TiB₂(10-11) [P6/mmm]/Sr₃As₄(110) [Fdd2] | ML-r²SCAN+rVV10 (remark: this method failed a lab check) | work of separation: 1.55 J/m²
MnIr(112) [P4/mmm]/SnSe(100) [Pnma] | ML-r²SCAN+rVV10 (remark: this method failed a lab check) | work of separation: 2.09 J/m²
Fm-3m CaS(100) on I-42d SiO2(001) | ML-r²SCAN+rVV10 (remark: this method failed a lab check) | work of separation: 1.46 J/m²
MgF₂(100) [P4₂/mnm]/TaGe₂(0001) [P6₂22] | ML-r²SCAN+rVV10 (remark: this method failed a lab check) | work of separation: 0.65 J/m²
RbCl(100) [Fm-3m]/HfO₂(010) [Pbca] | ML-r²SCAN+rVV10 (remark: this method failed a lab check) | work of separation: 0.64 J/m²
F-43m BP(110) on F-43m InP(110) | ML-r²SCAN+rVV10 (remark: this method failed a lab check) | work of separation: 1.30 J/m²
Bi₂Se₃(0001) [R-3m]/CrN(100) [Fm-3m] | ML-r²SCAN+rVV10 (remark: this method failed a lab check) | work of separation: 0.65 J/m²
Cr₂AlC(0001) [P6₃/mmc]/Cu₃Al(100) [Pmmn] | ML-r²SCAN+rVV10 (remark: this method failed a lab check) | work of separation: 4.47 J/m²
InSe(0001) [R3m]/HfO₂(100) [Pca2₁] | ML-r²SCAN+rVV10 (remark: this method failed a lab check) | work of separation: 0.33 J/m²
Xe(100) [Fm-3m]/CaPtO₃(110) [Cmcm] | ML-r²SCAN+rVV10 (remark: this method failed a lab check) | work of separation: 0.24 J/m²
P63/mmc Mg(0001) on P3121 AlPO4(0001), fit 3 | ML-r²SCAN+rVV10 (remark: this method failed a lab check) | work of separation: 1.50 J/m²
Lu(0001) [P6₃/mmc]/SrBi₂Ta₂O₉(100) [Cmc2₁] | ML-r²SCAN+rVV10 (remark: this method failed a lab check) | work of separation: 5.04 J/m²
Na₂HgO₂(110) [I4/mmm]/CaF₂(110) [Fm-3m] | ML-r²SCAN+rVV10 (remark: this method failed a lab check) | work of separation: 0.65 J/m²
Ta₃B₂(100) [P4/mbm]/MoP(10-11) [P-6m2] | ML-r²SCAN+rVV10 (remark: this method failed a lab check) | work of separation: 4.81 J/m²
PtCoO₂(01-12) [R-3m]/Pd₂₀Te₇(11-20) [R-3] | ML-r²SCAN+rVV10 (remark: this method failed a lab check) | work of separation: 1.67 J/m²
Ni₃S₂(10-11) [R32]/Ba₂PbO₄(001) [I4/mmm] | ML-r²SCAN+rVV10 (remark: this method failed a lab check) | work of separation: 1.03 J/m²